Crystal; Space group; Functional; Result
MgCdF4; Cmmm; ML-r²SCAN; elastic shear modulus 33.8 GPa
Na(ClO2)F2; Cmcm; ML-r²SCAN; hole effective mass 4.4 m0